formula & space group & system & theory & remark & result \\
\hline
β-(In$_{0.25}$Ga$_{0.75}$)$_2$O$_3$/β-Ga$_2$O$_3$ heterostructure, coherently strained to ($\bar{2}$01)-oriented β-Ga$_2$O$_3$ & - & - & an ML model of a dielectric-dependent hybrid + spin-orbit coupling & this method failed a lab check & electron barrier from the first layer into the second 0.17 eV \\
LaNi$_2$Au$_3$Sb$_4$ & Pc & (010) surface & ML-DFT (r2SCAN) & - & surface energy 0.64 J/m2 \\
Fe$_{61}$Si$_{22}$Zr$_{11}$Ga$_6$ metallic glass & - & - & ML-DFT (r2SCAN) & a learned potential made the glass & density 6.82 g/cm³ \\
La$_2$ScMg$_6$ & P6/mmm & (21$\bar{3}$1) surface & ML-DFT (r2SCAN) & - & surface energy 0.91 J/m2 \\
AlCu3 on amorphous HfO2 & - & - & ML-DFT (r2SCAN) & a learned potential made the glass; this method failed a lab check & effective work function 3.84 eV \\
Li$_3$Y$_4$MgSn$_4$Bi$_4$ & P$\bar{4}$m2 & - & ML-r²SCAN+rVV10 & - & estimated band gap 0.00 eV \\
K$_6$RbAl$_2$CuTe$_9$ & P2$_1$/c & - & ML-r²SCAN+rVV10, quasi-harmonic to first order & - & mean linear thermal expansion at 300 K by r2SCAN 28.4 10⁻⁶/K \\
GaP/AlAsSb (Sb content 37.5%) heterostructure, coherently strained to (001)-oriented In$_{0.875}$Al$_{0.125}$As & - & - & ML-HSE06 + spin-orbit coupling & this method failed a lab check & electron barrier from the first layer into the second 0.60 eV \\
P21/c MoO2(010) on P4/mbm Ta3B2(111), fit 3 & - & - & ML-r²SCAN+rVV10 & this method failed a lab check & work of separation 3.46 J/m² \\
Ir & Fm$\bar{3}$m & rhodium dissolved at low concentration & ML-DFT (r2SCAN) & - & heat of solution from its element -0.09 eV \\
Li$_2$ZnGeTe$_4$ & P2$_1$/c & (10$\bar{2}$) surface & ML-DFT (r2SCAN) & - & ionization potential 5.34 eV \\
CuInSeS & Cc & hydrogen at an interstitial site (H$_\text{i}$) & ML-r²SCAN with HSE06 band edges & further charges may be stable & transition level above valence band (+1/0) 0.98 eV \\
MgRhAgIn & F-43m & - & ML-DFT (r2SCAN) & - & plasma frequency 6.94 eV \\
LiScSi2Se6 & Cc & (20-1) surface & ML-DFT (r2SCAN) & - & surface energy 0.23 J/m2 \\
RbTlCaCl$_4$ & P2$_1$/m & - & ML-r²SCAN+U+rVV10 & - & estimated band gap 4.67 eV \\
MgUO2(TeO3)2 & C2/m, #12 & - & ML-hybrid DFT (HSE06) & - & estimated band gap 3.69 eV \\
Zr15ZnNi9Sb28 & Cmmm & - & ML-DFT (r2SCAN) & - & bulk modulus 102 GPa \\
MgSc$_3$ZrN$_5$ & Cm & magnesium interstitial migration, ion charge: 2, path: the easiest & ML-r²SCAN on a learned potential's paths & - & migration barrier 0.86 eV \\
PbTiO$_3$/SrTi$_{0.75}$Ge$_{0.25}$O$_3$ heterostructure, coherently strained to (001)-oriented CaTiO$_3$ & - & - & an ML model of a dielectric-dependent hybrid + spin-orbit coupling & this method failed a lab check & hole barrier from the first layer into the second 1.28 eV \\
Mg$_2$TaVO$_6$ & R3 & - & ML-hybrid DFT (HSE06) & - & electronic permittivity 4.14 \\
NaI(110) (Fm$\bar{3}$m)/SiO$_2$(001) (P4$_3$2$_1$2) & - & - & ML-r²SCAN+rVV10 & this method failed a lab check & work of separation 1.08 J/m² \\
Sb(0001) on Hf-ended SrHfO3(010) (orthorhombic perovskite structure) & - & - & ML-r²SCAN+rVV10 & this method failed a lab check & work of separation 0.43 J/m² \\
Hf$_2$Au deposited on N-terminated diamond(111) & - & - & ML-r²SCAN with HSE06 band edges & this method failed a lab check & electron barrier 1.51 eV \\
amorphous 81.7SiO$_2$-14.8La$_2$O$_3$-3.6B$_2$O$_3$ (mol%) & - & - & ML-DFT (r2SCAN) & a learned potential made the glass & static dielectric constant 8.2 \\
CsBiTe2 & R-3m & (01-12) surface & ML-DFT (r2SCAN) & - & adsorption energy of CO by r2SCAN -0.33 eV \\
amorphous Al$_2$O$_3$ covered by Ir$_3$Si, with 2 O/nm² at the interface & - & - & ML-DFT (r2SCAN) & a learned potential made the glass; this method failed a lab check & effective work function 5.16 eV \\
NiRh$_3$Se$_8$ & C2/m & - & ML-r²SCAN+rVV10 & - & estimated band gap 0.00 eV \\
oxygen in tungsten at 450 K & - & - & ML-DFT (r2SCAN) & - & free energy of segregation to grain boundaries -3.15 eV \\
a-Ge$_{27}$Si$_{12}$Se$_{28}$Te$_{33}$ & - & - & ML-r²SCAN+rVV10 & a learned potential made the glass & density 4.60 g/cm³ \\
Ti$_4$P$_3$ deposited on Si(100) & - & - & ML-r²SCAN with HSE06 band edges & this method failed a lab check & electron barrier 0.34 eV \\
GaAsP (P content 6.25%)/GaAsP (P content 43.75%) heterostructure, coherently strained to (110)-oriented Ge & - & - & ML-HSE06 + spin-orbit coupling & this method failed a lab check & electron barrier from the first layer into the second 0.14 eV \\